Rough figures, taken from calculations and perturbed at random

When a nearest-neighbor pair of a missing N atom and Ga replacing an Al atom in wurtzite AlN (P63mc) is calculated with approximate HSE06, the binding energy (positive if they attract) (Ga_Al(0) + v_N(-1) → Ga_Al–v_N(-1)) is 1.17 eV.
We ran approximate HSE06 on the Al_Si-O_i complex in β-Si3N4 and found that its binding energy of the -1 complex is 0.32 eV.
When La on the Hf sublattice with Sc on the Hf sublattice as its nearest neighbour in monoclinic HfO2 is calculated with approximate HSE06 (remark: the host may rearrange around La_Hf–Sc_Hf(+1); a lower state of La_Hf–Sc_Hf(+1) may be missing; the host may rearrange around La_Hf–Sc_Hf(0)), the transition level below conduction band (+1/0) is 5.25 eV.
When mobile interstitial F with charge +1 in ZrO2 (P21/c) (monoclinic) is calculated with approximate HSE06 (remark: The r2SCAN search in 96 sites also met a path whose top is at only about 1.8 eV; The lowest form's or the saddle's largest moves, in the smaller cell and then in HSE06, add up to over 0.8 Å, so HSE06's value is less sure; At the highest saddle the closed shell isn't the lowest electronic state; If the spin changes on the way, to 2 unpaired electrons, the barrier in r2SCAN could be as low as 1.91 eV), the migration enthalpy (within the (1 0 0) plane) is 2.28 eV.
When Pd_int in the +2 charge state in ZrSiO4 (I41/amd) (zircon-type) is calculated with approximate HSE06, the activation energy for migration (along [0 0 1]) is 0.92 eV.
We ran approximate HSE06 on the C-on-O substitution as a nearest neighbour of Zr substituting for Si in α-quartz SiO2 (P3221) (remark: C_O–Zr_Si(+2) may not be converged; the host may rearrange around C_O–Zr_Si(+1)) and found that its transition level above valence band (+2/+1) is 2.68 eV.
We ran approximate HSE06 on substitutional Sn on the In sublattice beside a F_O substitution in bixbyite In2O3 (Ia-3) and found that its binding energy (positive if they attract) (between neutral defects) is -0.65 eV.
When a complex of substitutional hafnium on the aluminum sublattice and a vacancy on the oxygen site in rhombohedral LaAlO3 is calculated with approximate HSE06, the pair binding energy (Hf_Al(+1) + v_O(+2) → Hf_Al–v_O(+3)) is -1.13 eV.
When a complex of Ga replacing a Hf atom and Ta at a Hf site in Hf0.5Zr0.5O2 in hafnia's polar orthorhombic form, with Hf and Zr in alternate (001) planes is calculated with approximate HSE06, the charge-conserving binding energy for Ga_Hf(0) + Ta_Hf(+1) → Ga_Hf–Ta_Hf(+1) is 0.45 eV.
When a complex of Ti in place of one Al atom and substitutional Y on the Al sublattice in α-Al2O3 is calculated with approximate HSE06, the binding energy for E_F pinned at the valence band's top is -0.01 eV.
We ran approximate r2SCAN on Y migration by the vacancy mechanism in GeO2 (P42/mnm) (rutile, on Ge's site, paired with a vacancy of Ge, charge -5) (remark: The guest and the vacancy have formal charges of one sign, so they may repel, and be kept together only by the definition) and found that its migration enthalpy (within the (1 1 0) plane) is 2.5 eV.
When the -1 state of N(S) diffusing via V(S) in MoS2 (P63/mmc) (bulk 2H, unpaired electrons: 2) is calculated with approximate HSE06, the rate-limiting migration barrier (within the (0 0 1) plane) is 2.27 eV.
We ran approximate r2SCAN on the +4 state of interstitially diffusing Ge in β-Ga2O3 (remark: In r2SCAN a form with the displaced host atom further from the guest, or the host further rearranged, lies up to 0.1 eV below the lowest compact form) and found that its rate-limiting migration barrier (along [0 0 1]) is 1.07 eV.
When Be occupying one Si site next to Sc substituting for Si in 4H-SiC is calculated with approximate HSE06 (remark: Be_Si–Sc_Si can rearrange into a lower defect), the transition level for -1/-2 relative to the VBM is 1.43 eV.
When the N_Si substitutional defect paired with substitutional N on the Si site at nearest-neighbour distance in diamond cubic Si (Fd-3m) is calculated with approximate HSE06, the equilibrium binding energy at the conduction band's bottom is 2.28 eV.
When the Al_C-P_C pair in diamond is calculated with approximate HSE06, the E(+2/+1) − E_VBM is 0.33 eV.
When boron at a nitrogen site in h-BN (P63/mmc) is calculated with approximate HSE06, the ε(-1/-2) − E_V is 5.38 eV.
When substitutional Si on the In site with a vacant Ga site as its nearest neighbour in CuAu-I ordered InGaAs2 (P-4m2) (an ordered alloy) is calculated with approximate HSE06 (remark: Si_In–v_Ga can rearrange into a lower defect), the thermodynamic -1/-2 level above the valence band is 0.4 eV.
When Cd on Ga's site next to Cd on Ga's site in wurtzite GaN (P63mc) is calculated with approximate HSE06, the charge-neutral pair binding energy is 0.3 eV.
We ran approximate HSE06 on Li substituting for Zn as a nearest neighbour of Al on the Ga sublattice in crystalline InGaZnO4, with Ga and Zn ordered in rows and found that its thermodynamic charge transition level (0/-1) from the valence band is 0.86 eV.
When Sb_i^+5 in TiO2 (P42/mnm) (rutile) is calculated with approximate r2SCAN (remark: r2SCAN's barrier changed by -0.58 eV from the smaller supercell to the larger, so it may not be converged in the cell's size), the kinetic barrier to long-range diffusion (within the (0 0 1) plane) is 1.54 eV.
When Zn vacancy in wurtzite ZnO (P63mc) is calculated with approximate HSE06, the ε(+1/0) referenced to the valence band edge is 0.37 eV.
When As on interstitial sites [-1] in zinc-blende GaP is calculated with approximate HSE06, the migration barrier (in all three dimensions) is 1.5 eV.
When the nearest-neighbour pair of substitutional Zn on the Sn site and Nb occupying one Sn site in rutile SnO2 (P42/mnm) is calculated with approximate HSE06, the neutral binding energy is 3.03 eV.